Estimates, from a fitted model

Columns: ML-estimated hardness [GPa]; ML-estimated melting temperature [K]; ML-estimated thermal conductivity [W/(m K)]
Mo$_{0.62}$Y$_{0.38}$O$_{1.926}$ is 8.4 1734 4.08
N$_2$Ni is 14.3 1238 31.9
In0.85Gd0.15 is 1.27 880 24.5
AlInW is 5.9 1586 12.5
Nb0.67V0.33C is 31.0 3181 32.1
Ti$_{0.64}$W$_{0.36}$C is 33.5 3124 30.0
MnSb$_2$ (manganese diantimonide) is 2.57 991 9.4
Pt$_{0.96}$Bi$_{1.35}$Sb$_{0.57}$I$_{0.04}$ is 4.84 1086 1.62
Zr$_{0.92}$Ta$_{0.08}$N is 19.8 3218 47.0
Eu$_2$Te$_3$ is 1.63 1526 1.39
Si$_2$Pd is 8.1 1178 29.5
Cu$_3$PO$_4$ (copper(I) phosphate) is 3.60 1175 2.04
Ta$_{0.94}$Re$_{0.06}$ is 2.78 2952 33.5
MgIrO$_4$ is 8.9 1424 9.5
AgSbSe is 1.17 822 0.52
Sc$_3$Ni$_7$C$_2$ is 7.9 1558 16.0
Yb$_2$Ti$_2$IrPb$_2$Pt is 3.50 1499 1.52
Mn$_{2.394}$Y$_{0.266}$Rh$_5$B$_2$ is 7.7 1746 12.8
Ta$_{0.88}$Re$_{0.12}$ is 4.50 2966 29.8
DyVSi$_3$ is 9.1 1808 4.77
Fe$_2$NbO$_6$Y is 7.6 1736 2.35
NiSb$_2$(H$_4$O$_3$)$_6$ is 0.69 616 1.72
YbO$_{66}$ is 1.02 237 2.17
EuIn$_3$ is 1.06 1167 24.1
ZrFe$_{0.72}$Co$_{1.28}$ is 8.6 1647 14.3
Y$_2$HfSe$_5$ is 3.20 1815 1.26
ScRh$_3$B$_{0.18}$C$_{0.82}$ is 5.5 1738 3.70
Co$_{1.07}$Cr$_{0.93}$SGa is 4.41 1302 4.57
ScCuAg is 2.09 1299 53
Hf$_{0.9}$Ta$_{0.1}$C is 27.7 3999 31.2
Hf$_{0.01}$Cd$_{2.99}$Sb$_2$ is 0.84 751 0.92
K$_4$CoSiPtO$_5$ is 3.46 1214 1.38